CuAl2 on an AlGaN2 (10-10) substrate was studied in ML-r2SCAN with HSE06 band edges (remark: this method failed a lab check), where its electron injection barrier equals 1.64 eV.

Mo3Ga on an AlGaAs2 (110) substrate was studied in ML-r2SCAN with HSE06 band edges (remark: this method failed a lab check), where its electron injection barrier equals 0.77 eV.

RuAl on a Si (111) substrate, with segregated Sn was studied in ML-r2SCAN with HSE06 band edges (remark: this method failed a lab check), where its electron injection barrier equals 0.62 eV.

Within ML-r2SCAN with HSE06 band edges, CoAl on a GaN (10-10) substrate (remark: this method failed a lab check) is found to have an electron injection barrier of 0.89 eV.

Ti2Ga3 on c-BN(001) was studied in ML-r2SCAN with HSE06 band edges (remark: this method failed a lab check), where its electron injection barrier equals 3.05 eV.

NiAl on a Si (111) substrate, with segregated S was studied in ML-r2SCAN with HSE06 band edges (remark: this method failed a lab check), where its electron injection barrier equals 0.41 eV.

Within ML-r2SCAN with HSE06 band edges, Ca on 4H-SiC(0001) (remark: this method failed a lab check) is found to have an electron injection barrier of 1.22 eV.

Within ML-r2SCAN with HSE06 band edges, PdGa5 on a Si (001) substrate, with segregated Zn (remark: this method failed a lab check) is found to have an electron injection barrier of 0.59 eV.

Within ML-r2SCAN with HSE06 band edges, V3Sn on a Ge (110) substrate (remark: this method failed a lab check) is found to have an electron injection barrier of 0.56 eV.

Within ML-r2SCAN with HSE06 band edges, Cu2Sb on a Si (001) substrate, with segregated W (remark: this method failed a lab check) is found to have an electron injection barrier of 0.46 eV.

Hf5Si3 on a β-Ga2O3 (100) substrate was studied in ML-r2SCAN with HSE06 band edges (remark: this method failed a lab check), where its electron injection barrier equals 0.12 eV.

V2AlC on 6H-SiC(000-1) was studied in ML-r2SCAN with HSE06 band edges (remark: this method failed a lab check), where its electron injection barrier equals 0.46 eV.